Calculated results with some random noise added

## orthorhombic YF3, O(i) in the -2 charge state
approximate r2SCAN results
migration barrier (within the (1 0 0) plane): 1.35 eV

## GeO2 (space group P3121), migration of interstitial Mo, α-quartz, charge +2, unpaired electrons: 2
approximate HSE06 results
migration barrier (along [0 0 1]): 0.9 eV

## SiC (space group F-43m), Pt in interstitial configuration, q = +2, 3C
approximate r2SCAN results
migration barrier (in all three dimensions): 2.79 eV

## monoclinic HfO2, diffusing S interstitials carrying total charge -2
approximate r2SCAN results
remark: r2SCAN's barrier changed by +0.62 eV from the smaller supercell to the larger, so it may not be converged in the cell's size; The r2SCAN search in 240 sites also met a path whose top is at only about 1.2 eV
diffusion barrier (within the (1 0 0) plane): 1.86 eV

## SrTiO3 (space group I4/mcm), mobile interstitial Ag carrying total charge +1, tetragonal
approximate r2SCAN results
kinetic barrier to long-range diffusion (in all three dimensions): 1.33 eV

## HfSiO4 (space group I41/amd), H migration by the interstitial mechanism, zircon-type, charge -1
approximate r2SCAN results
migration energy (in all three dimensions): 0.89 eV

## YOF (space group R-3m), ruthenium migration by the interstitial mechanism, rhombohedral, charge +2
approximate r2SCAN results
remark: r2SCAN's barrier changed by +0.42 eV from the smaller supercell to the larger, so it may not be converged in the cell's size; In r2SCAN the search met a form with two or more host atoms on other elements' sites, 3.0 eV under the path's top; If the spin changes on the way, to 2 unpaired electrons, the barrier in r2SCAN could be as low as 4.18 eV; If the spin changes on the way, to 2 unpaired electrons, the barrier in HSE06 could be as low as 4.18 eV
migration barrier (within the (0 0 1) plane): 4.58 eV

## Al2O3, interstitially diffusing Mo carrying total charge +2, corundum, unpaired electrons: 2
approximate r2SCAN results
remark: 1 of the search's elastic bands or relaxations gave no result, which could hide a lower path
energy barrier for diffusion (excluding formation) (along [0 0 1]): 3.54 eV